Likewise, Rb2Mo15Se19 (R-3c) possesses an ML-estimated lattice constant a of 9.30 Å.

Ba3ErRe2O9 [P63/mmc]    ML-estimated lattice constant a    5.34 Å

The ML-estimated lattice constant a exhibited by rhombohedral nickel platinum oxide (NiPtO2) (No. 166) is 2.98 angstroms.

Working with Al67Cu5.29W27.71 (I4/mmm)? Remember its ML-estimated lattice constant a is 3.565 Å.

hexagonal Ti0.8Mn0.2CrSi2Ir2 (space group No. 189) | ML-estimated a lattice parameter | 5.552 Å

The ML-estimated unit-cell parameter a of cubic intermetallic NbCo (No. 225) is 4.665 ångströms.